Machine-learned estimates follow: all values approximate what the named method would give, and none is a calculation or measurement. Some random noise has been added.

With exchange and correlation described by ML-estimated HSE06, the binding energy E_b for neutral defects (energy cost of separating the pair) for the v_C–Pt_Si center in 4H-SiC (P6₃mc, No. 186) is 6.2 eV.
The entry for the F_O-Ru_i complex in cassiterite (SnO2) records the ML-estimated HSE06 binding energy (neutral pair from neutral constituents, energy cost of separating the pair) as about 0.06 eV.
The association energy for neutral pair from neutral constituents (energy cost of separating the pair) obtained with ML-estimated HSE06 for Ge on Ti's site next to interstitial vanadium in anatase TiO2 (I41/amd) is 0.86 eV.
Checked the ML-estimated HSE06 E$_{b}$ for neutral pair from neutral constituents (> 0 is attractive) for the complex formed by a Mn atom occupying an Al lattice site and a Ni interstitial defect in B3 AlAs and got 0.8 eV.
Within the ML-estimated HSE06 approximation, the pairing energy (energy cost of separating the pair) for neutral pair from neutral constituents for interstitial Al next to interstitial Cu in 2H-WS2 (P63/mmc) takes the value 0.46 eV.
For an adsorbed C atom trapped at the S vacancy in MoS₂ monolayer, ML-estimated HSE06 gives the neutral-pair binding energy as 3.0 eV.
Here the association energy for neutral pair from neutral constituents (positive if bound) for an antimony–gold defect pair (Sb_N–Au_i) in sinoite (Si2N2O) is given by ML-estimated HSE06 as -0.1 eV.
Entry for substitutional Sb on the B site adjacent to substitutional Bi on the N site in hexagonal boron nitride: ML-estimated HSE06 E_bind for neutral pair from neutral constituents (energy cost of separating the pair) = 2.04 eV.
ML-estimated HSE06 predicts the binding energy for neutral defects (energy released on pairing) for the vacancy–Ag complex (VSi–AgSi) in 4H-carborundum (P63mc) to be 0.4 eV.
The binding energy (neutral pair from neutral constituents, energy cost of separating the pair) obtained with ML-estimated HSE06 for a defect pair of the Ti interstitial and Pt incorporated on the B sublattice in cubic BAs (F-43m) is about 0.73 eV.
If ML-estimated HSE06 is used for F on O's site next to interstitial O in ceria (CeO2) (Fm-3m), the resulting pairing energy for neutral defects (> 0 is attractive) is 1.9 eV.
In ML-estimated HSE06, the binding energy (positive if they attract) (between neutral defects) associated with a complex of interstitial palladium and interstitial zirconium in 2H-tungsten(IV) selenide is 1.2 eV.
In this work, the pairing energy (positive = bound) for neutral pair from neutral constituents for an Ag-on-Ti substitution next to a Te-on-O substitution in rutile TiO2 at the ML-estimated HSE06 level is 3.5 eV.
Density functional theory with ML-estimated HSE06 puts the E_bind (neutral pair from neutral constituents, positive means attraction) for a defect pair of lithium on the gallium site and the copper interstitial in zinc-blende gallium antimonide (F4̄3m) at 1.2 eV.
Q: What is the ML-estimated HSE06 pairing energy (positive means attraction) for neutral pair from neutral constituents for a phosphorus-for-oxygen substitution paired with a lithium-for-indium substitution in cubic In$_2$O$_3$? A: 2.8 eV.
In ML-estimated HSE06, the binding energy Eb (neutral defects, > 0 is attractive) associated with a defect pair of a substitutional Te impurity at the O site and an O vacancy in monoclinic IGZO (P2/m, No. 10, ordered arrangement of the alloy atoms) is 0.10 eV.
In the ML-estimated HSE06 description of a vacancy of Si next to interstitial Li in Si2N2O (Cmc21), the E<sub>b</sub> (neutral pair from neutral constituents, positive if bound) is about 6.8 eV.
The complex binding energy (neutral defects, energy cost of separating the pair) obtained with ML-estimated HSE06 for Bi on O's site next to Nb on Y's site in cubic Y2O3 (Ia-3) is 3.76 eV.
